The numbers that follow are not calculations or measurements: all are machine-learned estimates of what the specified method would give. Some random noise has been added.

ML-estimated DFT-r2SCAN predicts the interfacial work of separation for the RuAl(110)/rhenium diboride-structured ReB2(11-20) interface after the addition of 8.0e14 atoms/cm² of Zr (remark: not checked against measurements) to be 3.3 J/m².
Evaluating the work of separation (relaxed, with the impurity staying on whichever surface gives the lower energy) for the Ca(111)/FeB-structured TiSi(210) interface with 6.9 N atoms per square nanometre (remark: this method has passed no lab check, and failed one on pairs that react) with ML-estimated r²SCAN+rVV10 gives 2.2 J/m².
The ML-estimated DFT-r2SCAN data give the work of separation (relaxed, with the impurity staying on whichever surface gives the lower energy) for In(101) on β-YF3-structured YF3(010) with C at 2.7 atoms per nm² where the two meet (remark: not checked against measurements) as about 0.2 J/m².
For reference, the ML-estimated r²SCAN+rVV10 interfacial work of separation (both surfaces relaxed, impurity retained by the one that binds it more strongly) for Bi(0001) on molybdenum disilicide-structured MoSi2(110) with Mg at a dose of 1.1e15 cm^-2 between them (remark: this method has passed no lab check, and failed one on pairs that react) is 1.0 J/m².
According to ML-estimated r²SCAN+rVV10, the impurity-modified work of separation for the Nb(110)-on-anti-CdI2-structured Ta2C(01-11) interface carrying S at a dose of 3.4e14 cm^-2 (remark: this method has passed no lab check, and failed one on pairs that react) equals 2.3 J/m².
The ML-estimated r²SCAN+rVV10 functional places the interfacial work of separation for the interface between Ir(001) and anti-CdI2-structured Nb2C(01-11) containing F at 7.9 atoms per nm² (remark: this method has passed no lab check, and failed one on pairs that react) at 0.6 J/m².
The ML-estimated r²SCAN+rVV10 result for the separation energy per unit area (after relaxation, impurity kept on the side that minimizes the energy) of Cr(110) bonded to HfO2(-111) (baddeleyite type) with O at a coverage of 3/4 ML in between (remark: this method failed a lab check: a work of adhesion's change between two substrates) is 1.06 J/m².
In ML-estimated r²SCAN+rVV10, the work of separation (relaxed separated slabs minus the joined interface, per unit area, with the impurity on its preferred side) associated with Cu(001) on Al-terminated 211 MAX-structured V2AlC(0001) with 0.81 ML of Zr where the two meet (remark: this method has passed no lab check, and failed one on pairs that react) is 4.02 J/m².
System: a layer of NiAl(110) on a substrate of FeB-structured TiB(101) with 0.58 ML of C sandwiched between them (remark: not checked against measurements); functional: ML-estimated DFT-r2SCAN; film-substrate work of separation (including relaxation, with the impurity remaining on the surface where it is more stable): 2.0 J/m².
For reference, the ML-estimated r²SCAN+rVV10 work of separation (relaxed separated slabs minus the joined interface, per unit area, with the impurity on its preferred side) for Ni(001) on ZrO2(100) (polar orthorhombic hafnia type) with N at an areal density of 11.7 nm^-2 where the two meet (remark: this method failed a lab check: a work of adhesion's change between two substrates) is 0.52 J/m².
ML-estimated r²SCAN+rVV10 | an interface holding C at a coverage of 1/4 ML between Ni(111) and N-terminated ε-Fe2N-structured Ta2N(-12-11) (remark: this method has passed no lab check, and failed one on pairs that react) | work of separation (relaxed separated slabs minus the joined interface, per unit area, with the impurity on its preferred side) | 3.6 J/m²
